These calculated values have been blurred a little, so none is exact

monoclinic HfO2, S_O-F_i pair by approximate HSE06 (remark: S_O–F_i(+6) can rearrange into a lower defect; S_O–F_i(+6) may not be converged; S_O–F_i can rearrange into a lower defect; the host may rearrange around S_O(+6); S_O(+6) may not be converged; the host may rearrange around F_i(0); F_i can rearrange into a lower defect) -> binding energy (positive if they attract) (S_O(+6) + F_i(0) → S_O–F_i(+6)) 1.83 eV